Here, Co₄V₆TeN₁₂ has an ML-estimated static permittivity of 16.4.
Here, RbNdW₂O₈ (rubidium neodymium tungsten oxide) has an ML-estimated static permittivity of 14.0.
Here, TaSnLaO₆ (tantalum tin lanthanum oxide) has an ML-estimated static permittivity of 43.1.
Here, Bi₂.₈₃O₃.₉₇Se₀.₀₃ has an ML-estimated static permittivity of 62.